Note: every value here is a machine-learned estimate of the named method's result; none was calculated or measured. Some random noise has been added.

Within ML-r2SCAN, the relaxed interfacial work of separation for the Os(0001)/tetragonal zirconia-type ZrO2(101) stack with 4.4e14 H atoms per square centimetre between the layers (remark: not checked against measurements) comes to about 0.8 J/m².
Density functional theory with ML-r2SCAN puts the segregation energy (negative when the best interface site is more stable than a site inside the semiconductor) for Zr at an interstitial site at the plane of contact between Yb3Si5 (AlB2 type with ordered vacancies) and Ge(001) (remark: an idealized interface) at about -1.65 eV.
According to ML-HSE06, the defect-pair binding energy (all species neutral, positive for attraction) for the first-neighbour pair formed by Sr at a site normally held by B and one Si atom in place of a host N atom in cubic BN equals about 2.74 eV.
The predicted interfacial work of separation (both surfaces relaxed, impurity retained by the one that binds it more strongly) for the Sb(0001)/Mo-ended A15-type Mo3Si(001) interface with C impurities at 1.1e15 cm⁻² (remark: this method has passed no lab check, and failed one on pairs that react), using ML-r2SCAN+rVV10, is 0.88 J/m2.
Method: ML-r2SCAN; property: segregation energy (negative when the best interface site is more stable than a site inside the semiconductor); structure: a single S interstitial in the interfacial region of Y3Si5/SiGe(001) (remark: an idealized interface); value: about -2.9 eV.
Modelling SnO2 with the vanadium interstitial sitting right next to Bi at a site normally held by Sn (remark: all defects neutral) with ML-HSE06, one finds that the defect-defect binding energy is about 1.6 eV.
The short answer is that the ML-r2SCAN segregation energy (minimum dopant energy over interface sites minus its energy within the semiconductor) for the In_Si substitutional defect where ErSi meets Si(110) (remark: an idealized interface) is about -0.6 eV.
We report the ML-r2SCAN interfacial segregation energy (energy at the preferred interface site, taking the semiconductor interior as zero) for the Sr5Ge3/Ge(110) heterointerface hosting a single Ni interstitial (remark: an idealized interface) as -1.6 eV.
The binding energy (neutral pair relative to its separate neutral parts, positive if bound) that ML-HSE06 assigns to the Al_i defect in the first coordination shell of Ag substituting for Si in SiGe (F-43m) is about 3.1 eV.
Density functional theory with ML-r2SCAN puts the relaxed separation work (lower of the values for leaving the impurity on the film or on the substrate) for the interface between Ru(0001) and C-ended tungsten carbide-type WC(0001) containing 1.0e15 O atoms per square centimetre (remark: not checked against measurements) at 1.30 J/m².
For the first-neighbour pair formed by substitutional Re on the Ga site and Mo at an interstitial site in zinc-blende GaAs, the ML-HSE06 pair binding energy (energy of the isolated neutral defects minus that of the neutral pair) is 1.5 eV.
Turning to the amorphous ZrO1.71N0.19/SiGe3(001) heterointerface hosting an interstitial Ta atom (remark: an idealized interface; a learned potential made the glass), the ML-r2SCAN segregation energy (energy change on moving the dopant from inside the semiconductor to its most stable interface site) amounts to about -2.78 eV.
The short answer is that the ML-r2SCAN relaxed work of separation (cost per unit area of detaching the film, with the impurity on the more favourable face) for Au(111)/SnO2(101) (rutile structure) with 1.1e15 atoms/cm² of B between film and substrate (remark: not checked against measurements) is 1.1 J/m².
Applied to monolayer WSe2 containing a single F adatom and Sb occupying one W site as nearest neighbours (remark: all defects neutral), ML-HSE06 gives the defect-pair binding energy as about 1.4 eV.
For the relaxed work of separation (cost per unit area of detaching the film, with the impurity on the more favourable face) of Cu(001)/rutile-type MgF2(110) with 0.38 ML of S between film and substrate (remark: this method failed a lab check: a work of adhesion's change between two substrates), ML-r2SCAN+rVV10 yields 0.47 J/m².
Within the ML-r2SCAN approximation, the work of separation after relaxation for the Cu(111)/B-ended ZrB2(0001) (aluminium diboride structure) boundary decorated with Cr at an areal density of 11.5 nm^-2 (remark: not checked against measurements) takes the value about 3.6 J/m².
For Fe occupying one Si site in the first coordination shell of substitutional Sn on the Si site in Si, ML-HSE06 gives the defect binding energy (pair and separate parts all uncharged, positive means bound) as 0.0 eV.
The energy of segregation (dopant at the optimal interface site minus dopant in the semiconductor) for Ta at an interstitial site located at the Si(110)/Ti2Pd boundary (remark: an idealized interface), according to ML-r2SCAN, is -3.07 eV.
